Estimates for ideal, clean interfaces

formula & method & remark & result \\
\hline
Fm-3m MgS(100) on P21/c NdSe2(100) & surrogate r2SCAN+rVV10 & - & work of separation (WoS) 0.42 J/m² \\
P-3m1 SrMg2Sb2(0001) on R-3m KYS2(0001) & surrogate r2SCAN+rVV10 & - & work of separation (WoS) 0.25 J/m² \\
film of TaSb$_2$ (20$\bar{1}$) on VRh$_3$ (100) & surrogate r2SCAN+rVV10 & - & work of separation (WoS) 3.22 J/m² \\
film of Nb (110) on CoF$_2$ (100) & surrogate r2SCAN+rVV10 & this method failed a lab check: work of separation & work of separation (WoS) 2.55 J/m² \\
film of Co$_2$Si (100) on PdTe (0001) & surrogate r2SCAN+rVV10 & - & work of separation (WoS) 3.15 J/m² \\
Pm-3m RuAl(100) on Fm-3m YSe(100) & surrogate r2SCAN+rVV10 & - & work of separation (WoS) 2.98 J/m² \\
I4/mmm Y2BiO2(101) on Fm-3m LaH2(111) & surrogate r2SCAN+rVV10 & - & work of separation (WoS) 1.65 J/m² \\
CuAu (101) coating on PtSi (011) (MnP type) & surrogate r2SCAN+rVV10 & this method has passed no lab check, and failed one on pairs that react & interfacial cleavage energy 2.35 J/m² \\
film of CoSn$_2$ (101) on Mo (100) & surrogate r2SCAN+rVV10 & - & work of separation (WoS) 3.6 J/m² \\
film of RuO$_2$ (101) on MgB$_4$ (001) & surrogate r2SCAN+rVV10 & this method failed a lab check: work of separation & work of separation (WoS) 3.8 J/m² \\
film of RuAl (100) on AlSb (111)A & surrogate r2SCAN+rVV10 & this method failed a lab check: work of separation & work of separation (WoS) 4.37 J/m² \\
film of HfSi$_2$ (010) on SnF$_4$ (001) & surrogate r2SCAN+rVV10 & this method failed a lab check: work of separation & work of separation (WoS) 2.35 J/m² \\
Pm-3m AuZn(100) on P6322 Ni3N(11-21) & surrogate r2SCAN+rVV10 & - & work of separation (WoS) 3.28 J/m² \\
Y(0001) on TiAl-ended Ti3AlC(001) (antiperovskite structure) & surrogate r2SCAN+rVV10 & this method has passed no lab check, and failed one on pairs that react & interfacial cleavage energy 2.49 J/m² \\
La(001) on BeO(11−20) (wurtzite structure) & surrogate r2SCAN+rVV10 & this method failed a lab check: a work of adhesion's change between two substrates & interfacial cleavage energy 0.86 J/m² \\
film of PaN (100) on ZrRh$_3$ (100) & surrogate r2SCAN+rVV10 & - & work of separation (WoS) 4.52 J/m² \\
film of MoSi$_2$ (001) on LaScO$_3$ (100) & surrogate r2SCAN+rVV10 & this method failed a lab check: work of separation & work of separation (WoS) 1.9 J/m² \\
film of Sr$_3$SnO (110) on AlTi$_4$N$_3$ (0001) & surrogate r2SCAN+rVV10 & - & work of separation (WoS) 1.28 J/m² \\
film of Ni$_3$P (110) on VTc (110) & surrogate r2SCAN+rVV10 & - & work of separation (WoS) 4.01 J/m² \\
film of LaGa$_2$ (10$\bar{1}$2) on Cu (110) & surrogate r2SCAN+rVV10 & - & work of separation (WoS) 2.53 J/m² \\
film of Ti$_3$B$_4$ (001) on TiRu (111) & surrogate r2SCAN+rVV10 & - & work of separation (WoS) 4.09 J/m² \\
film of ScPt (110) on Re (0001) & surrogate r2SCAN+rVV10 & - & work of separation (WoS) 3.61 J/m² \\
film of NaYS$_2$ (10$\bar{1}$1) on GaP (110) & surrogate r2SCAN+rVV10 & - & work of separation (WoS) 0.62 J/m² \\
P-3m1 TiTe2(0001) on Fm-3m BaO(100) & surrogate r2SCAN+rVV10 & this method failed a lab check: work of separation & work of separation (WoS) 0.42 J/m² \\